Estimated by a model fitted to DFT

Task: estimate the estimated HSE06 result for the Fe_i defect in the first coordination shell of a single B atom replacing Ge in zinc-blende SiGe [F-43m] (an ordered alloy).
Answer: complex binding energy, B_Ge(-1) + Fe_i(0) → B_Ge–Fe_i(-1) 0.11 eV

Task: estimate the ML-HSE06 result for a nearest-neighbor pair of tin replacing a silicon atom and substitutional barium on the silicon sublattice in α-quartz SiO2 [P3221].
Answer: binding energy of the complex formed via Ba_Si(-2) + Sn_Si(0) → Ba_Si–Sn_Si(-2) 0.13 eV

Task: estimate the ML-predicted HSE06 result for a Sn_La substitution next to a Fe interstitial in hexagonal La2O3 [P-3m1].
Answer: binding energy for E_F pinned at the conduction band's bottom 0.55 eV

Q: What does ML-predicted HSE06 give for the -2 state of Zr_B bound to a nearest-neighbour B vacancy in zinc-blende BAs?
A: The migration barrier is 4.02 eV.

Task: estimate the ML-estimated HSE06 result for Be occupying one W site adjacent to the W monovacancy in 2H-WS2 [P63/mmc].
Answer: binding energy (attraction positive) for Be_W(-1) + v_W(0) → Be_W–v_W(-1) 1.43 eV

Task: estimate the ML-estimated HSE06 hybrid DFT result for vanadium in an interstitial position neighboring a tin-on-hafnium substitution in m-hafnium dioxide.
Answer: pairing energy (energy cost of separating the pair) for neutral defects 0.51 eV

Task: estimate the estimated HSE06 result for the nearest-neighbour pair of one Cl atom in an interstitial position and the H_i defect in w-AlN (remark: shallow levels aren't counted).
Answer: energy of the 0/-2 transition below the conduction band bottom 1.47 eV

Q: What does estimated HSE06 give for the Na_In-Nb_In pair in bixbyite In2O3 (remark: shallow levels aren't counted)?
A: The transition level above valence band (+2/+1) is 0.13 eV.

Task: estimate the surrogate HSE06 result for the nearest-neighbour configuration of one F atom in an interstitial position and the N-on-C substitution in 3C-SiC.
Answer: binding energy for N_C(+1) + F_i(-1) → N_C–F_i(0) 0.84 eV

Task: estimate the estimated HSE06 result for Ti occupying one Mo site as a nearest neighbour of Mg on the Mo sublattice in 2H-MoS2 [P63/mmc].
Answer: binding energy (positive if they attract) (Fermi level at the valence band's top) 0.65 eV

Task: estimate the ML-estimated HSE06 result for Y on Al's site next to interstitial Ni in alpha-Al2O3 (remark: shallow levels aren't counted).
Answer: +3/+2 level, VBM-referenced 0.85 eV

Task: estimate the surrogate HSE06 result for the 1NN complex of Sn on the Si sublattice with a vacant Si site in zircon-type HfSiO4 (remark: shallow levels aren't counted).
Answer: 0/-1 level below the conduction band minimum 4.87 eV

Task: estimate the ML-HSE06 result for the nearest-neighbour configuration of the Zr monovacancy and Li substituting for Hf in HfZrO4 [Pc] (an ordered alloy).
Answer: fixed-charge binding energy for Li_Hf(0) + v_Zr(0) → Li_Hf–v_Zr(0) 1.41 eV

Task: estimate the ML-HSE06 result for P replacing a Ga atom beside Mg on the Ga site in β-Ga2O3.
Answer: binding energy (positive if they attract) (between neutral defects) 3.41 eV

Task: estimate the ML-predicted HSE06 result for a complex of Cl on the N site and I in place of one N atom in wurtzite GaN.
Answer: binding energy of the pair in charge state +2 0.07 eV

Task: estimate the ML-estimated HSE06 result for an extra Mn atom between lattice sites in the first coordination shell of the Sb-on-Si substitution in silicon (remark: shallow levels aren't counted).
Answer: +1/0 level, VBM-referenced 1.01 eV

Q: What does estimated r2SCAN give for Ru hopping via vacancies in TaN [P-6m2] (WC-type, on N's site, paired with a vacancy of N)?
A: The hopping barrier for long-range diffusion is 4.98 eV.

Task: estimate the surrogate HSE06 result for a F_O substitution next to interstitial Cu in monoclinic ZrO2.
Answer: charge-conserving binding energy for F_O(+1) + Cu_i(-1) → F_O–Cu_i(0) 0.55 eV

Task: estimate the ML-HSE06 result for a complex of Al replacing an In atom and I substituting for As in In0.5Ga0.5As, with In and Ga in alternate (001) planes (the real alloy is mostly random).
Answer: binding energy evaluated at the valence band's top -0.08 eV

Q: What does ML-predicted HSE06 give for Fe in interstitial configuration, q = +3 in ZnO [P63mc] (wurtzite)?
A: The activation energy for migration is 0.92 eV.

Q: What does estimated HSE06 give for the nearest-neighbour pair of H on the C sublattice and the Cl_i defect in cubic diamond (C)?
A: The binding energy, neutral complex from neutral partners is 7.53 eV.

Task: estimate the ML-predicted HSE06 result for a nearest-neighbor pair of a fluorine interstitial and indium replacing a silicon atom in sinoite (Si2N2O) (remark: shallow levels aren't counted).
Answer: energy of the 0/-1 transition above the valence band top 1.51 eV

Task: estimate the ML-estimated HSE06 result for the nearest-neighbour configuration of a single Li atom replacing Si and a single Si atom replacing N in β-Si3N4.
Answer: binding energy (positive if they attract) (Li_Si(0) + Si_N(+1) → Li_Si–Si_N(+1)) 6.55 eV

Q: What does ML-r2SCAN give for Zr_i, q = +4 in YOF (rhombohedral)?
A: The migration enthalpy is 2.32 eV.